Estimates, from a fitted model

For each compound: ML-estimated band gap [eV]; ML-estimated polycrystalline bulk modulus [GPa]; ML-estimated enthalpy of formation ΔH_f [eV/atom]
MgGeAg2Se4 = 1.85 48.6 -0.54
ReSeO (P-1) = 1.00 126 -0.94
SiCl1.9O0.1 = 4.23 9.1 -1.20
Ir1.92Ag0.08Sn3Se3 = 0.46 103 -0.53
Mn0.2Zn0.8O = 3.12 133 -1.85
Tb4CrSbSe9 = 0.83 63 -1.52
hexagonal Ho3Zn0.025Mg0.475SnS7 (P6_3, no. 173) = 2.23 69 -1.79
VRbS2 = 1.09 34.4 -1.26
Li2SiBi2Se6 = 1.09 35.1 -0.66
In8Se3.44Te11.56 = 1.07 23.9 -0.37
Ba0.8Sr1.2ZnWO6 = 3.59 135 -2.72
CuBiS1.95Te0.05 = 0.95 53 -0.35
CO4 = 5.32 7.8 -0.27
Sr2GeTe4 = 0.93 26.9 -1.11
Rb1.95K0.05AgSb = 1.34 15.8 -0.41
Na5ReN4 = 2.34 43.1 -0.39
Li3As0.99O0.01 = 1.78 30.9 -0.78
AlAs0.945Sb0.055 = 2.02 74 -0.57
cubic Li2Se0.96S0.04 (Fm-3m, no. 225) = 3.76 34.8 -1.46
trigonal SnSe0.06Te1.94 (P-3m1, no. 164) = 0.40 30.8 -0.22
KGeBiS3.97Cu0.03 = 1.82 21.5 -0.69
K2SiMoAs2Se8 = 1.50 18.6 -0.62
Mn2Sb2S5 = 1.43 36.2 -0.62
Na5.76K0.24PbO5 = 2.58 55 -1.50
NdHgBrO2 = 3.03 69 -2.17
monoclinic Yb0.97La0.03FeO4 (P2/c, no. 13) = 1.60 147 -2.28
Sr2CoGe2CS6 = 2.02 44.6 -1.01
ZnK1.75Na0.25SiTe4 = 1.74 19.8 -0.72
Rb3Sb2Cl9 = 2.80 14.7 -1.54
C10H8Cl2Co0.94Mn0.06N2 = 2.27 14.0 -0.06
MnInGa0.97Yb0.03Te4 = 1.42 29.5 -0.46
MgGaSe(BSe3) = 2.96 47.7 -0.77